Task: estimate the ML-HSE06 result for KLiPdH6 (space group P312).
Answer: predicted band gap E_g 3.72 eV

Task: estimate the ML-HSE06 result for TiSn15S32 (space group R-3m, No. 166).
Answer: predicted band gap E_g 1.77 eV